Output of a DFT surrogate for known or invented materials

amorphous Zr78Mo22 oxide; ML-r2SCAN with HSE06's shift (remark: a learned potential made the glass; this method failed a lab check); estimated Tauc gap: 3.99 eV
amorphous Sn38W27Ta19Zn16 oxide; ML-r2SCAN with HSE06's shift (remark: a learned potential made the glass; this method failed a lab check); estimated Tauc gap: 3.94 eV
amorphous Sn40Al31Zn20Ga9 oxide; ML-r2SCAN with HSE06's shift (remark: a learned potential made the glass; this method failed a lab check); estimated Tauc gap: 2.88 eV
As6Ge35S33Te26 glass; ML-r2SCAN with HSE06's shift (remark: a learned potential made the glass; this method failed a lab check); estimated Tauc gap: 0.89 eV
SiO2-P2O5-HfO2 glass (21.2 mol% P2O5 and 7.3 mol% HfO2, balance SiO2); ML-r2SCAN with HSE06's shift (remark: a learned potential made the glass; this method failed a lab check); estimated Tauc gap: 6.90 eV
Hf0.87Ta0.1Si0.03O2.05 glass; ML-r2SCAN with HSE06's shift (remark: a learned potential made the glass; this method failed a lab check); estimated Tauc gap: 5.15 eV
amorphous La61Al39 oxynitride with 16% N; ML-r2SCAN with HSE06's shift (remark: a learned potential made the glass; this method failed a lab check); estimated Tauc gap: 3.87 eV
Si0.78La0.22OxNy glass (N/(N+O) = 0.52); ML-r2SCAN with HSE06's shift (remark: a learned potential made the glass; this method failed a lab check); estimated Tauc gap: 4.64 eV
Hf0.54Sc0.46OxNy glass (N/(N+O) = 0.1); ML-r2SCAN with HSE06's shift (remark: a learned potential made the glass; this method failed a lab check); estimated Tauc gap: 4.26 eV
SiO2-SrO-Al2O3 glass (36.8 mol% SrO and 5.3 mol% Al2O3, balance SiO2); ML-r2SCAN with HSE06's shift (remark: a learned potential made the glass; this method failed a lab check); estimated Tauc gap: 6.19 eV
amorphous Nb55Hf23Y18Zr4 oxide; ML-r2SCAN with HSE06's shift (remark: a learned potential made the glass; this method failed a lab check); estimated Tauc gap: 4.34 eV
As60Sb13Si27 glass; ML-r2SCAN with HSE06's shift (remark: a learned potential made the glass; this method failed a lab check); estimated Tauc gap: 0.82 eV
amorphous Cu61Nb39 oxide; ML-r2SCAN with HSE06's shift (remark: a learned potential made the glass; this method failed a lab check); estimated Tauc gap: 3.72 eV
amorphous Al64Ba36 oxide; ML-r2SCAN with HSE06's shift (remark: a learned potential made the glass; this method failed a lab check); estimated Tauc gap: 5.22 eV
Nb2O5/SiO2-doped HfO2 glass (9.9 mol% Nb2O5 and 9.9 mol% SiO2); ML-r2SCAN with HSE06's shift (remark: a learned potential made the glass; this method failed a lab check); estimated Tauc gap: 4.45 eV
SiO2-P2O5-MgO glass (16.6 mol% MgO and 10.5 mol% P2O5, balance SiO2); ML-r2SCAN with HSE06's shift (remark: a learned potential made the glass; this method failed a lab check); estimated Tauc gap: 7.19 eV
amorphous Si62Mg35Y3 oxynitride with 53% N; ML-r2SCAN with HSE06's shift (remark: a learned potential made the glass; this method failed a lab check); estimated Tauc gap: 4.84 eV
Ga36Ge7Se57 glass; ML-r2SCAN with HSE06's shift (remark: a learned potential made the glass; this method failed a lab check); estimated Tauc gap: 1.64 eV
amorphous Hf79Zr21 oxynitride with 25% N; ML-r2SCAN with HSE06's shift (remark: a learned potential made the glass; this method failed a lab check); estimated Tauc gap: 3.67 eV
ZrO2-HfO2-Al2O3 glass (30.7 mol% HfO2 and 13.6 mol% Al2O3, balance ZrO2); ML-r2SCAN with HSE06's shift (remark: a learned potential made the glass; this method failed a lab check); estimated Tauc gap: 5.28 eV
amorphous Ti44Zr33Al23 oxide; ML-r2SCAN with HSE06's shift (remark: a learned potential made the glass; this method failed a lab check); estimated Tauc gap: 4.26 eV
In0.79Sn0.11W0.1O1.705 glass; ML-r2SCAN with HSE06's shift (remark: a learned potential made the glass; this method failed a lab check); estimated Tauc gap: 2.73 eV
Mg0.71Al0.29OxNy glass (N/(N+O) = 0.15); ML-r2SCAN with HSE06's shift (remark: a learned potential made the glass; this method failed a lab check); estimated Tauc gap: 3.73 eV
amorphous B53Y29Zr18 oxide; ML-r2SCAN with HSE06's shift (remark: a learned potential made the glass; this method failed a lab check); estimated Tauc gap: 5.75 eV